Learned estimates of DFT results for possibly hypothetical materials:

1. LaPtSn (R-3m), neutral Pt vacancy, Pt-rich: ML-DFT-r2SCAN defect formation enthalpy ΔHf 2.18 eV
2. AlN5Sr3W (No. 2), neutral V_W defect, W-rich: ML-DFT-r2SCAN defect formation enthalpy ΔHf 8.22 eV
3. C2SiTi3 MAX phase, neutral V_Si defect, Si-rich: ML-DFT-r2SCAN defect formation enthalpy ΔHf 1.92 eV
4. Co2Ge (No. 194), neutral V_Ge defect, Ge-rich: ML-DFT-r2SCAN defect formation enthalpy ΔHf 1.07 eV
5. AsCa3CuSe2 (No. 194), neutral V_Se defect, Se-rich: ML-r²SCAN+rVV10 defect formation enthalpy ΔHf 5.26 eV
6. HfNiRuSn (No. 216), neutral V_Sn defect, Sn-rich: ML-DFT-r2SCAN defect formation enthalpy ΔHf 2.56 eV
7. AgO8S2Y (No. 11), neutral V_Ag defect, Ag-rich: ML-DFT-r2SCAN defect formation enthalpy ΔHf 1.36 eV
8. Hf3MoN4 (No. 221), neutral V_N defect, N-rich: ML-DFT-r2SCAN defect formation enthalpy ΔHf 1.19 eV
9. Ca2Be4V2Ga3Os2 (P2/m), neutral Be vacancy, Be-rich: ML-DFT-r2SCAN defect formation enthalpy ΔHf 1.59 eV
10. Nb2S3Se6V (No. 11), neutral Vac_S defect, S-rich: ML-DFT-r2SCAN defect formation enthalpy ΔHf 1.44 eV
11. CuN4Na2O12 (No. 2), neutral V_Na defect, Na-rich: ML-DFT-r2SCAN defect formation enthalpy ΔHf 4.84 eV
12. Al4O7Sr (No. 31), neutral V_Al defect, Al-rich: ML-DFT-r2SCAN defect formation enthalpy ΔHf 11.96 eV
13. Ba2CrNpO6 (No. 158), neutral V_Np defect, Np-rich: ML-r²SCAN+U defect formation enthalpy ΔHf 10.52 eV
14. Cr2GeNi2Se7 (No. 97), neutral V_Ge defect, Ge-rich: ML-DFT-r2SCAN defect formation enthalpy ΔHf 2.06 eV
15. AgNiSe4 (No. 13), neutral V_Se defect, Se-rich: ML-DFT-r2SCAN defect formation enthalpy ΔHf 0.90 eV
16. ordered Nb0.5Ta0.5C (No. 123), neutral V_Nb defect, Nb-rich: ML-DFT-r2SCAN defect formation enthalpy ΔHf 3.08 eV
17. BiPuS4Tl2 (No. 10), neutral V_Pu defect, Pu-rich: ML-DFT-r2SCAN defect formation enthalpy ΔHf 4.74 eV
18. As2CaCo2 (No. 164), neutral V_Ca defect, Ca-rich: ML-DFT-r2SCAN defect formation enthalpy ΔHf 2.95 eV
19. Rb2CuAuH6 (I4/mmm), neutral Rb vacancy, Rb-rich: ML-r²SCAN+rVV10 defect formation enthalpy ΔHf 2.77 eV
20. Sc3InN (Pm-3m), neutral N vacancy, N-rich: ML-DFT-r2SCAN defect formation enthalpy ΔHf 5.17 eV
21. O4SeTi (No. 7), neutral V_Ti defect, Ti-rich: ML-DFT-r2SCAN defect formation enthalpy ΔHf 13.16 eV
22. Ga2O5Si (No. 14), neutral V_Si defect, Si-rich: ML-DFT-r2SCAN defect formation enthalpy ΔHf 13.42 eV
23. HgNTh (No. 11), neutral V_Th defect, Th-rich: ML-DFT-r2SCAN defect formation enthalpy ΔHf 5.53 eV
24. GeOsY (No. 62), neutral V_Ge defect, Ge-rich: ML-DFT-r2SCAN defect formation enthalpy ΔHf 3.44 eV